Estimates for ideal, clean interfaces

## rhombohedral As(0001)/tetragonal CuGaSe₂(110) junction
estimated r²SCAN+rVV10 results
remark: this method failed a lab check: work of separation
work of separation (WoS): 0.3 J/m^2

## hexagonal Pd₂Si(0001)/cubic HfIr₃(111) junction
estimated r²SCAN+rVV10 results
work of separation (WoS): 4 J/m^2

## BaSO₄(100) with an Au(001) overlayer
estimated r²SCAN+rVV10 results
remark: this method failed a lab check: a work of adhesion's change between two substrates
interfacial cleavage energy: 0.4 J/m^2

## cubic Pt(100)/hexagonal MoP(101̄0) junction
estimated r²SCAN+rVV10 results
work of separation (WoS): 4.3 J/m^2

## cubic Cu(111)/cubic ZnTe(111)B junction
estimated r²SCAN+rVV10 results
remark: this method failed a lab check: work of separation
work of separation (WoS): 1 J/m^2

## cubic HoHg(111)/hexagonal LaGa₂(0001) junction
estimated r²SCAN+rVV10 results
work of separation (WoS): 2.4 J/m^2

## monoclinic MoTe₂(001)/monoclinic Ba₂TiO₄(010) junction
estimated r²SCAN+rVV10 results
remark: this method failed a lab check: work of separation
work of separation (WoS): 0.3 J/m^2

## P63/mmc PtSn(10-11) on Fm-3m LaH2(110)
estimated r²SCAN+rVV10 results
work of separation (WoS): 2.3 J/m^2

## cubic ZrRh₃(100)/trigonal SnSe₂(0001) junction
estimated r²SCAN+rVV10 results
remark: this method failed a lab check: work of separation
work of separation (WoS): 3 J/m^2